Properties predicted by machine learning for known or invented materials.

Task: estimate the ML-HSE06 result for In₂K₂SiS₆ (Cc, monoclinic).
Answer: estimated band gap 3.38 eV

Q: What does ML-DD-RSH-CAM give for O on P's site in Ac2ZrP2N6 (R-3m) (remark: further charges may be stable)?
A: The (+/0) thermodynamic transition level above the valence band edge is 1.57 eV.

Task: estimate the ML-HSE06 + spin-orbit coupling result for the Si₀.₇₈₁₂₅Ge₀.₂₁₈₇₅/Si₀.₃₇₅Ge₀.₆₂₅ heterojunction, pseudomorphic on Ge(001) (remark: this method failed a lab check).
Answer: valence-band edge of Si₀.₇₈₁₂₅Ge₀.₂₁₈₇₅ above that of Si₀.₃₇₅Ge₀.₆₂₅ -0.20 eV

Q: What does ML-r²SCAN give for Al₂Pd₄MgY (R3̄m, rhombohedral)?
A: The rigidity modulus is 38.6 GPa.

Task: estimate the ML-r²SCAN result for zinc carbonate (ZnCO₃) (P3₁21, trigonal).
Answer: effective mass (holes) 3.5 m0

Task: estimate the ML-r²SCAN result for V₂CdMg₂O₈ (Cmce, orthorhombic) (at 300 K).
Answer: isotope-pure lattice thermal conductivity (LTC) 3.9 W m⁻¹ K⁻¹

Task: estimate the ML-r²SCAN result for AlFe₂C (R3̄m, rhombohedral).
Answer: electrical resistivity at 300 K 39.2 μΩ cm

Task: estimate the ML-r²SCAN result for Nb3In (Pm-3n).
Answer: electrical resistivity at 300 K 121 μΩ cm

Task: estimate the ML model of the study of a defect (r2SCAN, against HSE06's band edges) result for a sodium self-interstitial in sodium metaphosphate (NaPO₃) (Pnma, orthorhombic) (remark: further charges may be stable).
Answer: E_form (mid-gap Fermi level, growth conditions favoring the defect) 0.65 eV

Task: estimate the ML-r2SCAN with HSE06 band edges result for H vacancy in InO(OH) (Pmn21) (in the growth that favours it most) (remark: further charges may be stable).
Answer: defect formation energy E^f for a mid-gap Fermi level 1.90 eV

Q: What does ML-r2SCAN+rVV10 with HSE06 band edges give for Fm3̄m PbSe(110) covered by I4/mcm Mo₅Si₃(110) (remark: this method failed a lab check)?
A: The ΦBn is -0.29 eV.

Task: estimate the ML-r2SCAN+U result for Cs₂UP₂O₈ (P3̄m1, trigonal).
Answer: estimated band gap 1.93 eV